| Formula | Functional | Remark | Work of separation [J/m²] |
|---|---|---|---|
| Re(0001) in contact with KCl(110) | ML-r2SCAN+rVV10 | this method failed a lab check | 0.52 |
| Zr(0001) on B-ended TiB2(0001) (aluminium diboride structure) | ML-r2SCAN+rVV10 | this method failed a lab check | 6.27 |
| Pt(111) in contact with ThO2(110) | ML-r2SCAN+rVV10 | this method failed a lab check | 1.26 |
| Cu3Au(111) in contact with Nb2C(01−11) | ML-r2SCAN+rVV10 | this method failed a lab check | 3.13 |
| Ga(010) on Ti-ended Ti3SiC2(0001) (312 MAX structure) | ML-r2SCAN+rVV10 | this method failed a lab check | 3.64 |
| Ni(111) in contact with TaC(001) | ML-r2SCAN+rVV10 | this method failed a lab check | 3.42 |
| Ta(110) in contact with Mo2C(110) | ML-r2SCAN+rVV10 | this method failed a lab check | 4.90 |
| Ag(111) in contact with LaB6(111) | ML-r2SCAN+rVV10 | this method failed a lab check | 1.35 |
| Cd(0001) in contact with Y2SiO5(−111) | ML-r2SCAN+rVV10 | this method failed a lab check | 0.66 |
| AgMg(110) on Mg-ended KMgF3(001) (cubic perovskite structure) | ML-r2SCAN+rVV10 | this method failed a lab check | 0.55 |
| TiN(001) in contact with PtSi(011) | ML-r2SCAN+rVV10 | this method failed a lab check | 1.62 |
| Ru(0001) in contact with YSi(111) | ML-r2SCAN+rVV10 | this method failed a lab check | 3.61 |
| TiAl(101) in contact with LaPO4(001) | ML-r2SCAN+rVV10 | this method failed a lab check | 1.03 |
| Pt3Sn(111) in contact with MoC(10−11) | ML-r2SCAN+rVV10 | this method failed a lab check | 3.58 |
| Ir(111) in contact with Ti5Si3(10−10) | ML-r2SCAN+rVV10 | this method failed a lab check | 5.35 |
| RuAl(110) in contact with SrMoO3(110) | ML-r2SCAN+rVV10 | this method failed a lab check | 2.21 |
| Tl(0001) in contact with MgO(001) | ML-r2SCAN+rVV10 | this method failed a lab check | 0.45 |
| Zn(0001) in contact with K-ended KMgF3(001) | ML-r2SCAN+rVV10 | this method failed a lab check | 0.28 |
| Ti(0001) on NaF(001) (rock salt structure) | ML-r2SCAN+rVV10 | this method failed a lab check | 0.66 |
| Cr(110) on CaWO4(112) (scheelite structure) | ML-r2SCAN+rVV10 | this method failed a lab check | 1.35 |
| Mo(110) in contact with Na2O(110) | ML-r2SCAN+rVV10 | this method failed a lab check | 1.57 |
| AgMg(110) in contact with Nb2C(01−12) | ML-r2SCAN+rVV10 | this method failed a lab check | 2.48 |
| Li(110) in contact with baddeleyite-structured ZrO2(−111) | ML-r2SCAN+rVV10 | this method failed a lab check | 1.30 |
| Mo(110) in contact with zinc blende-structured SiC(110) | ML-r2SCAN+rVV10 | this method failed a lab check | 4.13 |
| Mo(110) on Y2O3(110) (bixbyite structure) | ML-r2SCAN+rVV10 | this method failed a lab check | 1.52 |
| Pt(001) on WSi2(110) (molybdenum disilicide structure) | ML-r2SCAN+rVV10 | this method failed a lab check | 5.00 |
| Co(0001) in contact with V-ended V2AlC(0001) | ML-r2SCAN+rVV10 | this method failed a lab check | 5.28 |
| Ni(111) in contact with NbSi2(11−21) | ML-r2SCAN+rVV10 | this method failed a lab check | 4.32 |
| Zn(0001) on ZnTiO3(0001) (ilmenite structure) | ML-r2SCAN+rVV10 | this method failed a lab check | 0.81 |
| Y(0001) in contact with NaCl(001) | ML-r2SCAN+rVV10 | this method failed a lab check | 0.44 |
| Pd(111) on YTaO4(010) (M′-fergusonite structure) | ML-r2SCAN+rVV10 | this method failed a lab check | 0.83 |
| Rh(001) in contact with PtCoO2(01−12) | ML-r2SCAN+rVV10 | this method failed a lab check | 2.88 |